the scandium indium aluminum oxide ScInAl2O6 (#33) was studied in ML-DFT-r2SCAN, where its hole effective mass m_h* equals 7.5 m_e.
the potassium cobalt plutonium selenide KCoPuSe3 (#63) was studied in ML-r2SCAN+rVV10, where its hole effective mass m_h* equals 2.01 m_e.
Within ML-DFT-r2SCAN, KNa3Cr6Se5S6 (P-1) is found to have a hole effective mass m_h* of 2.92 m_e.
Within ML-DFT-r2SCAN, Ca6Mg5In6Se14S6 (R3) is found to have a hole effective mass m_h* of 2.88 m_e.
Within ML-r2SCAN+rVV10, NiPtS2Br2 (P-3m1) is found to have a hole effective mass m_h* of 1.54 m_e.
Ba3Bi2S4O14 (#11) was studied in ML-HSE06 with spin-orbit coupling where it matters, averaged at 300 K, over all directions, where its ⟨m_h*⟩ (HSE06) equals 4.5 m_e.
Within ML-r2SCAN+rVV10, Hg3TaO3S (#160) is found to have a hole effective mass m_h* of 0.79 m_e.
Within ML-r2SCAN+rVV10, Tl2PtICl5 (#107) is found to have a hole effective mass m_h* of 1.43 m_e.